CdS (space group F-43m), Dy on Cd's site, in the growth that favours it most by ML-r²SCAN with HSE06 band edges (remark: further charges may be stable) -> formation energy with the Fermi level at midgap 0.25 eV
YTaO4 (space group P2/c), N on O's site by an ML model of the study of a defect (r²SCAN, against HSE06's band edges) (remark: further charges may be stable) -> defect formation energy at mid-gap under the most favorable growth conditions 1.39 eV
SiO2 (space group P3221), interstitial Pt by an ML model of the study of a defect (r²SCAN, against HSE06's band edges, with one trapped carrier's self-interaction removed) (remark: further charges may be stable) -> defect formation energy at mid-gap under the most favorable growth conditions 4.75 eV
NaBiCdO4 (space group Imma), interstitial Bi, growth conditions most conducive to defect formation by ML-r²SCAN with HSE06 band edges (remark: further charges may be stable) -> formation energy with the Fermi level at midgap 0.68 eV
chalcopyrite MgSnP2, Cu atom occupying a Mg lattice site by an ML model of the study of a defect (r²SCAN, against HSE06's band edges) (remark: further charges may be stable) -> defect formation energy at mid-gap under the most favorable growth conditions 0.88 eV
FeSeS (space group Pmn21), As atom occupying a S lattice site, growth conditions most conducive to defect formation by ML-r²SCAN+rVV10 with HSE06 band edges (remark: further charges may be stable) -> formation energy with the Fermi level at midgap 0.55 eV
Al2O3 (space group P-3m1), Fe atom occupying an Al lattice site, growth conditions most conducive to defect formation by ML-r²SCAN with HSE06 band edges (remark: further charges may be stable) -> formation energy with the Fermi level at midgap 0.47 eV
LaMo2SbO9 (space group C2/c), W atom occupying a Sb lattice site by an ML model of the study of a defect (r²SCAN, against HSE06's band edges) (remark: further charges may be stable) -> defect formation energy at mid-gap under the most favorable growth conditions 1.82 eV
Cd2Si2As3P (space group C2), Ge atom occupying an As lattice site by an ML model of the study of a defect (r²SCAN, against HSE06's band edges) (remark: further charges may be stable) -> defect formation energy at mid-gap under the most favorable growth conditions 0.83 eV
SiS2 (space group P21/c), I atom occupying a S lattice site, growth conditions most conducive to defect formation by ML-r²SCAN+rVV10 with HSE06 band edges (remark: further charges may be stable) -> formation energy with the Fermi level at midgap 1.76 eV
AgGaP2O7 (space group P21/c), P vacancy defect, growth conditions most conducive to defect formation by ML-r²SCAN with HSE06 band edges (remark: further charges may be stable) -> formation energy with the Fermi level at midgap 5.61 eV
Ba5Se4S (space group Immm), K atom occupying a Ba lattice site, growth conditions most conducive to defect formation by ML-r²SCAN+rVV10 with HSE06 band edges (remark: further charges may be stable) -> formation energy with the Fermi level at midgap -0.09 eV